Surrogate-model predictions

Q: What does surrogate r²SCAN+rVV10 give for an Ir (100)/AlF3 (01-12) stack (remark: this method failed a lab check: work of separation)?
A: The work of separation (WoS) is 0.4 J/m^2.

Task: estimate the surrogate r²SCAN+rVV10 result for a Ru (10-11)/SrPd5 (0001) stack.
Answer: work of separation (WoS) 4.3 J/m^2

Q: What does surrogate r²SCAN+rVV10 give for the Ta (110)/B-terminated ReB2 (0001) interface (remark: this method has passed no lab check, and failed one on pairs that react)?
A: The interfacial cleavage energy is 5.3 J/m^2.

Task: estimate the surrogate r²SCAN+rVV10 result for Fm-3m Co(111) on R-3m Bi2Se3(0001) (remark: this method failed a lab check: work of separation).
Answer: work of separation (WoS) 1.2 J/m^2

Task: estimate the surrogate r²SCAN+rVV10 result for a TaN (10-11) (P-62m)/TlF3 (010) stack (remark: this method failed a lab check: work of separation).
Answer: work of separation (WoS) 4.6 J/m^2

Task: estimate the surrogate r²SCAN+rVV10 result for a ThTe (110)/cubic TaN (100) stack.
Answer: work of separation (WoS) 1.7 J/m^2

Task: estimate the surrogate r²SCAN+rVV10 result for I4/mcm Fe2B(001) on Aea2 Si2CN4(100) (remark: this method failed a lab check: work of separation).
Answer: work of separation (WoS) 1.8 J/m^2

Task: estimate the surrogate r²SCAN+rVV10 result for a HfN (100)/RbLuSe2 (11-20) stack (remark: this method failed a lab check: work of separation).
Answer: work of separation (WoS) 0.8 J/m^2